Machine-learning estimates, not calculations

formula  functional  remark  work of separation W_sep [J/m2]
Pm-3m ZrRh3 (100) covered by P63/mmc V2AlC (0001)  estimated r2SCAN+rVV10  -  5.67
P-4m2 Si3Ge (112) [diamond structure (110)] covered by Pnma YScO3 (100)  estimated r2SCAN+rVV10  -  1.9
Pm-3m LuMg (111) covered by P63/mmc Zn (0001)  estimated r2SCAN+rVV10  -  2.35
I-4 BAsO4(100) on Fm-3m SnTe(100)  estimated r2SCAN+rVV10  -  0.39
F-43m CdSe (110) covered by Cmcm NiB (010)  estimated r2SCAN+rVV10  this method failed a lab check: work of separation  0.95
P63/mmc YSF (10-10) covered by F-43m ZnSe (110)  estimated r2SCAN+rVV10  -  0.64
Fd-3m MgIn2S4 (100) covered by Fd-3m LaRh2 (100)  estimated r2SCAN+rVV10  this method failed a lab check: work of separation  2.65
film of Sr (111) on SiO2 (100) (rutile structure)  estimated r2SCAN+rVV10  this method failed a lab check: a work of adhesion's change between two substrates  0.86
P63/mmc Be (0001) covered by I41/amd YSi2 (103)  estimated r2SCAN+rVV10  -  1.72
Fm-3m Ac (111) covered by P63/mmc AuSn (10-11)  estimated r2SCAN+rVV10  -  2.48
F-43m CuI (100) covered by Cmcm LaRh (001)  estimated r2SCAN+rVV10  this method failed a lab check: work of separation  1.34
Pm-3m NbIr3 (100) covered by P4/nmm ZrSiSe (001)  estimated r2SCAN+rVV10  -  2.05
Ima2 Ba2In2O5 (100) covered by Cmcm ZrSi (010)  estimated r2SCAN+rVV10  this method failed a lab check: work of separation  2.12
film of Be (0001) on MoB (112) (α-MoB type)  estimated r2SCAN+rVV10  this method has passed no lab check, and failed one on pairs that react  3.64
Fd-3m YRh2 (100) covered by R-3m Bi3Se4 (0001)  estimated r2SCAN+rVV10  -  2.69
F-43m InP (111)B covered by Pm-3m CoAl (111)  estimated r2SCAN+rVV10  this method failed a lab check: work of separation  3.66